Machine-learning estimates, not calculations

ML-r²SCAN+rVV10 run on R3̄m MoB₂(101̄4) on top of Immm Na₂PtO₂(011) (remark: this method failed a lab check: work of separation) finished: separation work = 0.97 J/m2
ML-r²SCAN+rVV10 run on Fm3̄m Ag(111) on top of P6/mmm CoSn(0001) finished: separation work = 2.35 J/m2
ML-r²SCAN+rVV10 run on Pm3̄n V₃Sb(110) on top of P6₃/mmc Zn(0001) finished: separation work = 3.9 J/m2
ML-r²SCAN+rVV10 run on Pm3̄m TiRe(110) on top of Pnma Pt₂Ge₃(100) finished: separation work = 3.75 J/m2
ML-r²SCAN+rVV10 run on P6₃/mcm Zr₅Al₃C(101̄0) on top of R3̄m NaTmS₂(101̄4) (remark: this method failed a lab check: work of separation) finished: separation work = 1.34 J/m2
ML-r²SCAN+rVV10 run on P4/mmm MnPd(110) on top of Pnma Ir₂Si(001) finished: separation work = 3.6 J/m2
ML-r²SCAN+rVV10 run on P6₃mc Ru₇B₃(112̄0) on top of Fm3̄m Th(111) finished: separation work = 4.68 J/m2
ML-r²SCAN+rVV10 run on P6₃/mmc Ti₂AlC(0001) on top of P6₃/mmc ZrNi₃(0001) finished: separation work = 4.53 J/m2
ML-r²SCAN+rVV10 run on I4̄2d CuAlSe₂(110) on top of P2₁/c Sr₂B₂O₅(001) finished: separation work = 1.15 J/m2
ML-r²SCAN+rVV10 run on Pnma Ir₂Si(001) on top of P3̄m1 Ba₅Ta₄O₁₅(0001) (remark: this method failed a lab check: work of separation) finished: separation work = 0.73 J/m2
ML-r²SCAN+rVV10 run on Cmcm ZrSi₂(010) on top of Pm3̄m NbIr₃(100) finished: separation work = 5.57 J/m2
ML-r²SCAN+rVV10 run on P-3m1 TiSe2(0001) on F-43m GaN(110) (remark: this method failed a lab check: work of separation) finished: separation work = 0.48 J/m2